{"formula": "VGe2 on 3C-SiC(001)", "xc": "ML-r2SCAN with HSE06 band edges", "remark": "this method failed a lab check", "electron barrier [eV]": 0.43}
{"formula": "S2 Sc2 Se2 Zn1", "sg": "Cm", "xc": "ML-r2SCAN", "remark": "without LO-TO splitting", "highest zone-center phonon [cm⁻¹]": 340}
{"formula": "K3 Pa1 Pb2 Te6", "sg": "C2/m", "xc": "ML-r2SCAN and r2SCAN+rVV10", "static dielectric constant": 19.3}
{"formula": "Gd2 Hf1 O8 U1", "sg": "Pmm2", "case": "(0 0 1) surface", "xc": "an ML model of the study of adsorption in HSE06+D4 (starting from r2SCAN's structures)", "adsorption energy of CO by HSE06+D4 [eV]": -0.47}
{"formula": "SiO2 (01-11) (P3221) on ZnAl2O4 (110) (Fd-3m), lattice match 2", "xc": "ML-r2SCAN+rVV10 with HSE06 band edges", "valence offset (film less substrate) [eV]": -1.11}
{"formula": "Ni3 O5 Si1", "sg": "P4/nmm", "case": "O interstitial (O_i)", "xc": "ML-DD-RSH-CAM", "remark": "further charges may be stable", "transition level above valence band (+1/0) [eV]": 1.73}
{"formula": "HfPN3", "sg": "C2/c", "xc": "ML-r2SCAN", "bulk modulus [GPa]": 214}
{"formula": "Yb2Mn2W2O9", "sg": "P2", "xc": "ML-r2SCAN+U", "shear modulus [GPa]": 54}
{"formula": "tungsten diselenide", "sg": "P63/mmc", "case": "substitutional Sn impurity at the Se site (Sn_Se)", "xc": "an ML model of the study of a defect (r2SCAN+rVV10, against HSE06's band edges)", "remark": "further charges may be stable", "defect's formation energy in mid-gap, under the growth that favours it [eV]": 2.29}
{"formula": "Ca6 Li3 N5 Ni3 Pd3", "sg": "Amm2", "xc": "ML-r2SCAN", "shear modulus [GPa]": 41.6}
{"formula": "Cd1 Hg1 Te2", "sg": "I-42d", "case": "Hg interstitial (Hg_i), defect formation energy minimized over growth conditions", "xc": "ML-r2SCAN+rVV10 with HSE06 band edges", "remark": "further charges may be stable", "formation energy with Fermi level in mid gap [eV]": 0.97}
{"formula": "film of ScGe2 (010) (Cmcm) on AgInS2 (101) (I-42d)", "xc": "ML-r2SCAN+rVV10", "remark": "this method failed a lab check", "work of separation [J/m²]": 1.57}
{"formula": "Cu1 Ga1 La2 Se5", "sg": "Cmc21", "case": "substitutional Mg impurity at the Ga site (Mg_Ga), defect formation energy minimized over growth conditions", "xc": "ML-r2SCAN+rVV10 with HSE06 band edges", "remark": "further charges may be stable", "formation energy with Fermi level in mid gap [eV]": 0.31}
{"formula": "Ba1 Mo2 O6", "sg": "Cmce", "xc": "ML-HSE06", "estimated band gap [eV]": 0.55}
{"formula": "P1 Rh1 Zn1", "sg": "C2/c", "xc": "ML-r2SCAN+rVV10", "formation energy [eV per atom]": -0.48}
{"formula": "Se2 Te3 Zn5", "sg": "I4/m", "case": "(2 1 1) surface, from the bulk band edges", "xc": "ML-r2SCAN+rVV10", "ionization energy [eV]": 5.53}